Machine-learning estimates, not calculations

formula, symmetry, case, theory, result
bulk 2H-MoS2, -, Ga on Mo's site next to Re on Mo's site, ML-estimated HSE06, binding energy of the neutral pair 1.3 eV
α-Al2O3, -, Cl on the O site paired with O substituting for Al, ML-estimated HSE06, defect-pair binding energy for Cl_O(+1) + O_Al(0) → Cl_O–O_Al(+1) 1.86 eV
silicon, -, interstitial Li next to interstitial Ni, estimated HSE06, binding energy evaluated at the valence band's top 0.08 eV
rhombohedral LaAlO3, R-3c, B on La's site next to Ge on La's site, surrogate HSE06, binding energy at E_F = mid-gap 0.75 eV
monoclinic HfO2, -, complex of substitutional Cd on the Hf sublattice and a F interstitial, surrogate HSE06, binding energy (positive if they attract) (Cd_Hf(0) + F_i(0) → Cd_Hf–F_i(0)) 1.12 eV
wurtzite BeO, P63mc, complex of an extra K atom between lattice sites and Mg on the Be sublattice at nearest-neighbour separation, ML-HSE06, binding energy of the +1 complex 0.1 eV
β-Si3N4, -, phosphorus in place of one silicon atom next to sulfur replacing a nitrogen atom, estimated HSE06, charge-conserving binding energy for P_Si(-1) + S_N(+1) → P_Si–S_N(0) 2.34 eV
C, Fd-3m, nearest-neighbor pair of interstitial F and a Si atom occupying a C site, ML-predicted HSE06, binding energy when E_F lies at mid-gap -0.22 eV
CuAu-I ordered InGaAs2, P-4m2, "Li_Ga-P_Ga pair, an ordered alloy", ML-estimated HSE06, binding energy of the neutral pair 2.02 eV
rutile SnO2, -, C on O's site next to Zn on Sn's site, surrogate HSE06, binding energy (positive if they attract) (C_O(+6) + Zn_Sn(-1) → C_O–Zn_Sn(+5)) 4.7 eV
wurtzite ZnO, P63mc, nearest-neighbor pair of a S_O substitution and Al substituting for Zn, estimated HSE06, binding energy (attraction positive) for Al_Zn(+1) + S_O(0) → Al_Zn–S_O(+1) -0.33 eV
zinc-blende CdTe, F-43m, interstitial N atom as a nearest neighbour of a single Sc atom replacing Cd, ML-predicted HSE06, binding energy (positive if they attract) (Sc_Cd(+1) + N_i(+1) → Sc_Cd–N_i(+2)) 0.01 eV